# Output of a DFT surrogate for known or invented materials (not calculations)

| Formula | Space group | Case | Functional | Remark | Defect formation energy of the 0 charge state for E_F at the valence band edge [eV] |
|---|---|---|---|---|---|
| tetragonal AgAl3Sb2Te2 | #115 | Te-on-Sb antisite defect (TeSb), in the growth environment that most promotes this defect | ML-r2SCAN with HSE06 band edges | further charges may be stable | 1.36 |